Estimated by a model fitted to DFT

Pm-3m LuMg(100) on R-3c Ni3C(01-12) | ML-r²SCAN+rVV10 | interface separation energy 4.46 J/m²
monoclinic Ta$_2$Se$_3$(10$\bar{1}$)/B3 BeTe(110) junction | ML-r²SCAN+rVV10 (remark: this method failed a lab check: work of separation) | interface separation energy 0.27 J/m²
trigonal Co$_2$AlSi$_2$(01$\bar{1}$1)/cubic LaSe(100) junction | ML-r²SCAN+rVV10 | interface separation energy 1.59 J/m²
rhombohedral Sb(0001)/rhombohedral KSmS$_2$(0001) junction | ML-r²SCAN+rVV10 (remark: this method failed a lab check: work of separation) | interface separation energy 0.17 J/m²
I41md NbP(101) on P-4m2 AlInP2(100) [zincblende (110)] | ML-r²SCAN+rVV10 (remark: this method failed a lab check: work of separation) | interface separation energy 1.7 J/m²
hexagonal V$_2$AlC(0001)/B2 YbIn(111) junction | ML-r²SCAN+rVV10 | interface separation energy 3.06 J/m²
P4/nmm PaAs2(001) on P4/mmm CoPt(100) | ML-r²SCAN+rVV10 | interface separation energy 3.55 J/m²
Pt(001) deposited on NiSi$_2$(110) | ML-r²SCAN+rVV10 (remark: this method has passed no lab check, and failed one on pairs that react) | work of interfacial separation per unit area 4.43 J/m²
R-3c AlF3(10-11) on R-3m NaN3(11-20) | ML-r²SCAN+rVV10 | interface separation energy 0.33 J/m²
cubic AuZn(110)/rhombohedral Bi(0001) junction | ML-r²SCAN+rVV10 | interface separation energy 0.89 J/m²
bct In(110)/tetragonal MoSi$_2$(110) junction | ML-r²SCAN+rVV10 | interface separation energy 1.63 J/m²
face-centered cubic Th(100)/cubic NaBr(100) junction | ML-r²SCAN+rVV10 (remark: this method failed a lab check: work of separation) | interface separation energy 0.33 J/m²